* tetragonal AlPaO4 (space group I4_1/amd), (112)-oriented surface: ML-r2SCAN ionization potential (IP) 7.12 eV
* tetragonal Ce2NI3 (space group I4_1/a), (001)-oriented surface: ML-r2SCAN ionization potential (IP) 4.78 eV
* monoclinic FrCu2H3P2O8F2 (space group C2/m), (001)-oriented surface: ML-r2SCAN ionization potential (IP) 5.58 eV
* Se2O3F2 (space group P-1), (001) surface: ML-r2SCAN+rVV10 ionization potential (IP) 8.13 eV
* hexagonal GdBrF (space group P6_3mc), (21-30)-oriented surface: ML-r2SCAN+rVV10 ionization potential (IP) 3.40 eV
* InScO3 (space group R3c), (11-20) surface: ML-r2SCAN ionization potential (IP) 6.55 eV
* RbSH (space group P21/m), (001) surface: ML-r2SCAN+rVV10 ionization potential (IP) 4.64 eV
* Sr2Mg2P7 (space group P1), (10-1) surface: ML-r2SCAN ionization potential (IP) 3.75 eV
* monoclinic Mg3Cr2SnO8 (space group P2/m), (001)-oriented surface: ML-r2SCAN ionization potential (IP) 5.12 eV
* K2EuIO6 (space group Fm-3m), (100) surface: ML-r2SCAN ionization potential (IP) 4.31 eV
* Nb2Te4O13 (space group P-1), (001) surface: ML-r2SCAN ionization potential (IP) 6.44 eV
* tetragonal CsIn(CO3)2 (space group P-42_1m), (101)-oriented surface: ML-r2SCAN ionization potential (IP) 5.76 eV
* monoclinic C12H10O2PbS2 (space group P2_1/c), (20-5)-oriented surface: ML-r2SCAN+rVV10 ionization potential (IP) 4.98 eV
* trigonal Zn3Se2S (space group P3m1), (11-20)-oriented surface: ML-r2SCAN+rVV10 ionization potential (IP) 6.08 eV
* tetragonal LaYV2O8 (space group I-4m2), (112)-oriented surface: ML-r2SCAN+U ionization potential (IP) 7.13 eV
* orthorhombic Ga3AsP2 (space group Imm2), (010)-oriented surface: ML-r2SCAN+rVV10 ionization potential (IP) 5.43 eV